ML-DFT-r2SCAN predicts that Pt$_{5}$Fe$_{3}$Ge [P4/mmm, tetragonal] has a formation energy of -0.31 eV per atom.